Estimates from a network trained on simulations for possibly hypothetical materials (not calculations).

compound & theory & remark & electron barrier [eV] \\
\hline
PtBi on Si(111) & ML-r2SCAN with HSE06 band edges & this method failed a lab check & 0.70 \\
Nb$_5$Sb$_4$ in contact with O-terminated diamond(100) & ML-r2SCAN with HSE06 band edges & this method failed a lab check & 2.91 \\